Estimates from a network trained on simulations (not first-principles results)

With ML-r2SCAN+rVV10 with HSE06 band edges, we obtain for monolayer arsenene contacted by Os(0001) (remark: this method failed a lab check) an n-type barrier height of 0.86 eV.
Calculations on monolayer GaS contacted by Td-WTe2 with ML-r2SCAN+rVV10 with HSE06 band edges (remark: this method failed a lab check) yield an n-type barrier height of 1.09 eV.